| Formula | Symmetry | Functional | Zero point energy [meV/atom] |
|---|---|---|---|
| tetragonal Cd4MnSe5 (cadmium manganese selenide) | I-4 | ML-r²SCAN+rVV10 | 23.9 |
| monoclinic MgGa2GeN4 | C2/c | ML-r²SCAN | 80 |
| tetragonal Cs3O(CO2) | P42/n | ML-r²SCAN | 57.5 |
| tetragonal CdCuZnSnSe4 | I-4 | ML-r²SCAN+rVV10 | 23.2 |